Surrogate-model predictions

a hexagonal Mg(0001)/monoclinic Ir4Si5(100) stack was studied in ML-estimated r²SCAN+rVV10, where its interface separation energy equals 2.09 J/m^2.
a rhombohedral HgIn(01-12)/perovskite YScO3(110) stack was studied in ML-estimated r²SCAN+rVV10 (remark: this method failed a lab check: work of separation), where its interface separation energy equals 0.88 J/m^2.
Within ML-estimated r²SCAN+rVV10, an α-Mg3Sb2(10-11)/trigonal CaMg2Sb2(0001) stack is found to have an interface separation energy of 0.99 J/m^2.
a trigonal MgAl2C2(10-11)/hexagonal CdSe(10-10) stack was studied in ML-estimated r²SCAN+rVV10, where its interface separation energy equals 0.67 J/m^2.
Within ML-estimated r²SCAN+rVV10, a bcc W(110)/orthorhombic Pd3B(010) stack is found to have an interface separation energy of 4.23 J/m^2.
a L12 VIr3(110)/monoclinic La2Si2O7(011) stack was studied in ML-estimated r²SCAN+rVV10 (remark: this method failed a lab check: work of separation), where its interface separation energy equals 1.62 J/m^2.
Within ML-estimated r²SCAN+rVV10, a tetragonal YSi2(103)/tetragonal La2O2Te(103) stack (remark: this method failed a lab check: work of separation) is found to have an interface separation energy of 1.1 J/m^2.
Within ML-estimated r²SCAN+rVV10, a tetragonal V8N(110)/hexagonal LaSeF(10-10) stack (remark: this method failed a lab check: work of separation) is found to have an interface separation energy of 1.16 J/m^2.
Within ML-estimated r²SCAN+rVV10, a perovskite LaLuO3(100)/cubic CaS(100) stack is found to have an interface separation energy of 0.82 J/m^2.
a rock-salt TbTe(100)/hexagonal YCu5(0001) stack was studied in ML-estimated r²SCAN+rVV10, where its interface separation energy equals 1.6 J/m^2.
a tetragonal Nb5Si3(110)/cubic BeS(110) stack was studied in ML-estimated r²SCAN+rVV10 (remark: this method failed a lab check: work of separation), where its interface separation energy equals 1.67 J/m^2.
a monoclinic NbAs2(20-1)/rock-salt HoN(100) stack was studied in ML-estimated r²SCAN+rVV10 (remark: this method failed a lab check: work of separation), where its interface separation energy equals 1.13 J/m^2.
Within ML-estimated r²SCAN+rVV10, P4/mmm MnIr(110) on Pnma Ni2Ge(100) is found to have an interface separation energy of 3.85 J/m^2.
a cubic ScAuSn(100)/tetragonal PrOCl(001) stack was studied in ML-estimated r²SCAN+rVV10, where its interface separation energy equals 0.45 J/m^2.
Within ML-estimated r²SCAN+rVV10, R-3m RbLaO2(0001) on Pnma SrH2(001) is found to have an interface separation energy of 0.29 J/m^2.
Ce(001) on WSi-ended W5Si3(110) (W5Si3 structure) was studied in ML-estimated r²SCAN+rVV10 (remark: this method has passed no lab check, and failed one on pairs that react), where its work of interfacial separation per unit area equals 3.36 J/m^2.